| compound | symmetry | functional | remark | result |
|---|---|---|---|---|
| Sc2Pd6BSb | R-3m | ML-r²SCAN | - | E_f -0.67 eV atom⁻¹ |
| Al4Pd2Li | #166 | ML-r²SCAN | - | compression modulus 112 GPa |
| amorphous Y–Ti–Hf–O (29 at.% Y, 5.7 at.% Ti, 3.4 at.% Hf and 61.8 at.% O) | - | ML-r²SCAN | a learned potential made the glass | dielectric constant κ (static) 20.0 |
| NaLa2Th3In4Cu2O18 | P4/nmm | ML-r2SCAN+U | - | predicted band-gap energy 0.69 eV |
| Fm-3m RbCl (100)/P4/mbm KAlF4 (001) heterojunction | - | ML-r2SCAN+rVV10 with HSE06 band edges | - | barrier height for holes going from RbCl to KAlF4 1.74 eV |
| Ni3Ga (001) surface | #59 | ML-RPBE | - | DFT-RPBE adsorption energy E_ads of H -0.50 eV |
| Ir (111) in contact with Mo-ended Mo3Si (001) | - | ML-r2SCAN+rVV10 | this method failed a lab check | ideal work of separation (W_sep) 4.71 J/m2 |
| interface of Al0.625Ga0.375Sb with Hg0.375Mg0.625S0.0625Te0.9375 on In0.375Ga0.625Sb(001) | - | ML-HSE06 + SOC | this method failed a lab check | barrier height for electrons going from Al0.625Ga0.375Sb to Hg0.375Mg0.625S0.0625Te0.9375 -0.41 eV |